# Surrogate-model predictions for materials that may not exist (not calculations)

| formula | symmetry | theory | hole eff. mass (c direction) [m₀] |
|---|---|---|---|
| ScHICl | P6_3mc | ML-r2SCAN+rVV10 | 2.66 |
| Rb2ZnSb2 | Fmmm | ML-r2SCAN+rVV10 | 1.55 |